{"compound": "Ba4SbIr2O10", "space_group": "Cmc2_1", "method": "ML-DFT-HSE06", "predicted band gap [eV]": 0.9}
{"compound": "KVH2Cl8", "space_group": "P-1", "method": "ML-DFT-HSE06", "predicted band gap [eV]": 1.9}